IrAg (space group Pnma), Ag–Ir antisite pair, charge: 0 | ML-r²SCAN | energy cost of swapping two nearby atoms 0.31 eV